Machine-learning estimates, not calculations

When interstitial O next to interstitial vanadium (V, which isn't a vacancy) in monoclinic ZrO2 (space group P21/c) is calculated with estimated HSE, the pairing energy for Fermi level at the host's own trapped hole's level (positive if bound) is -1.28 eV.